Estimates from a network trained on simulations for materials that may not exist (not calculations).

Calculations on CaMg2 on AlN(000-1) with ML-r2SCAN yield an interfacial energy γ of 1.39 J/m^2. Calculations on HfIr3 on Si(111), with In segregated at the interface with ML-r2SCAN yield an interfacial energy γ of 0.10 J/m^2. Calculations on ZrPt3 on Ga2AsP(001) with ML-r2SCAN yield an interfacial energy γ of 0.90 J/m^2. Calculations on YIr2 on AlGaN2(000-1) with ML-r2SCAN yield an interfacial energy γ of 1.29 J/m^2. With ML-r2SCAN, we obtain for TiC on c-BN(110) an interfacial energy γ of 2.64 J/m^2. Calculations on TaSi2 on β-Ga2O3(100) with ML-r2SCAN yield an interfacial energy γ of 1.13 J/m^2. With ML-r2SCAN, we obtain for ScNi on Ga2AsSb(001) an interfacial energy γ of -0.45 J/m^2. With ML-r2SCAN, we obtain for CoSi2 on Cd2SeTe(001) an interfacial energy γ of 1.58 J/m^2. With ML-r2SCAN, we obtain for Ir on ZnTe(001) an interfacial energy γ of 1.52 J/m^2. With ML-r2SCAN, we obtain for CrB on Si(110), with Al segregated at the interface an interfacial energy γ of 1.34 J/m^2. With ML-r2SCAN, we obtain for HfSn on 6H-SiC(0001) an interfacial energy γ of 1.34 J/m^2. Calculations on Sc5Si3 on Si(111), with Er segregated at the interface with ML-r2SCAN yield an interfacial energy γ of 0.25 J/m^2. Calculations on Pd3Sn on CdTe(001) with ML-r2SCAN yield an interfacial energy γ of 0.69 J/m^2. Calculations on CaSi on AlGaAs2(001) with ML-r2SCAN yield an interfacial energy γ of -0.49 J/m^2. With ML-r2SCAN, we obtain for Mo3Si on AlGaN2(10-10) an interfacial energy γ of 2.14 J/m^2. With ML-r2SCAN, we obtain for Sm on ZnO(000-1) an interfacial energy γ of -7.10 J/m^2. With ML-r2SCAN, we obtain for ScPd on diamond(111) an interfacial energy γ of 2.53 J/m^2. With ML-r2SCAN, we obtain for CrB on InGaAs2(110) an interfacial energy γ of 2.07 J/m^2. Calculations on MnSi on N-terminated diamond(111) with ML-r2SCAN yield an interfacial energy γ of 5.07 J/m^2. Calculations on Pd on GaN(0001) with ML-r2SCAN yield an interfacial energy γ of 0.17 J/m^2. Calculations on CoSi2 on ZnO(10-10) with ML-r2SCAN yield an interfacial energy γ of 0.44 J/m^2. Calculations on Fe3N on ZnTe(001) with ML-r2SCAN yield an interfacial energy γ of 2.04 J/m^2. Calculations on LaSe on AlGaN2(10-10) with ML-r2SCAN yield an interfacial energy γ of 0.99 J/m^2. With ML-r2SCAN, we obtain for NbO on InP(110) an interfacial energy γ of -0.30 J/m^2.